Provenance: each value below was estimated by a machine-learned model emulating the named method, and none was calculated or measured. Some random noise has been added.

We report the surrogate HSE06 association energy (energy released on pairing, with all species neutral) for the Y-on-Ge substitution and the Cu interstitial on neighbouring sites in Ge (Fd-3m) as about 3.0 eV.
Result for one S atom in an interstitial position bound to a vacant site bordered by two Al in substitutional positions in Ge (Fd-3m), surrogate HSE06 level, sequential binding energy (energy with which the preformed neutral cluster holds one further neutral interstitial): about 4.6 eV.
If surrogate HSE06 is used for the nearest-neighbour pair of an extra vanadium atom between lattice sites and Sb substituting for Ge in SiGe, ordered as zinc blende (the real alloy is random), the resulting neutral-pair binding energy (positive when the pair is more stable than its separate neutral parts) is 0.0 eV.
With surrogate HSE06, the pair binding energy (energy of the isolated neutral defects minus that of the neutral pair) for the nearest-neighbour pair of a single Sr atom replacing Si and substitutional Pd on the Si site in silicon is about 1.7 eV.
If you need the pair binding energy (energy of the isolated neutral defects minus that of the neutral pair) for one Cl atom in an interstitial position immediately neighbouring Zr on the Si sublattice in silicon, surrogate HSE06 gives 2.2 eV.
Estimated pairwise binding energy for Ni at a site normally held by Ge and substitutional Ru on the Ge site in adjacent positions in the SiGe lattice (remark: all defects neutral) (surrogate HSE06): 0.5 eV.
Surrogate HSE06 predicts the neutral-pair binding energy (positive when the pair is more stable than its separate neutral parts) for SiGe (F-43m) with the F interstitial sitting right next to Y on the Ge sublattice to be 2.5 eV.
Surrogate HSE06 pair dissociation energy (energy needed to split the neutral pair into isolated neutral defects) for the Fe_Ge substitutional defect directly beside one Pt atom in place of a host Ge atom in germanium: about 0.50 eV.
Note that the surrogate HSE06 trapping energy (energy released when the neutral cluster binds one more neutral interstitial) for an interstitial Hf atom trapped by a complex of one vacancy and four C on adjoining lattice sites in silicon is 5.49 eV.
The entry for the 1NN complex of substitutional Y on the Si site with a single P atom replacing Si in SiGe, ordered as zinc blende (the real alloy is random) records the surrogate HSE06 binding energy (neutral pair relative to its separate neutral parts, positive if bound) as 1.5 eV.
In this work, the defect binding energy (pair and separate parts all uncharged, positive means bound) for germanium with the Sb-on-Ge substitution sitting right next to the Fe-on-Ge substitution at the surrogate HSE06 level is about 1.7 eV.
For a complex of one vacancy and one Al on adjoining lattice sites in Si (Fd-3m) after capturing the Zn interstitial (remark: all defects neutral), the interstitial-to-cluster binding energy expected from surrogate HSE06 is 4.0 eV.
Surrogate HSE06 puts the total association energy (energy released when the vacancy and all dopants come together, all species neutral) for a single Zn3MgV defect in Ge at about 3.63 eV.
According to surrogate HSE06, the incremental binding energy (separate cluster and interstitial minus the combined complex, all neutral) for the complex formed when interstitial Pd joins a cluster of four Si substituted next to a vacancy in germanium equals 4.19 eV.
